Estimated by a model fitted to DFT

Crystal & Symmetry & Case & Method & Remark & Result \\
\hline
h-BN & - & K at a site normally held by B directly beside C at a site normally held by B & estimated HSE06 & - & binding energy of the -1 complex 2.95 eV \\
periclase (MgO) & - & single C interstitial with the B_Mg substitutional defect as its nearest neighbour & ML-HSE06 & - & energy lowering upon pairing, B_Mg(+1) + C_i(-2) → B_Mg–C_i(-1) 4.47 eV \\
ZnO & P63mc & interstitial I atom, q = +1, wurtzite & ML-HSE06 & - & activation energy for migration 0.69 eV \\
4H-SiC & - & Ga on Si's site next to Zn on C's site & ML-HSE06 & shallow levels aren't counted & -2/-3 level relative to the VBM 2.79 eV \\
wurtzite GaN & - & Fe on Ga's site next to Te on N's site & estimated HSE06 & - & binding energy with pair and constituents neutral 1.55 eV \\
HfSiO4 & I41/amd & manganese migration by the interstitial mechanism, zircon-type, charge +1 & ML-HSE06 & - & long-range migration barrier 0.69 eV \\
SnO2 & - & interstitial S atom, q = -2, rutile & ML-HSE06 & - & diffusion barrier 0.48 eV \\
rutile (TiO2) & - & complex of substitutional Al on the Ti sublattice and Y at a Ti site & estimated HSE06 & shallow levels aren't counted & 0/-2 level relative to the VBM 0.69 eV \\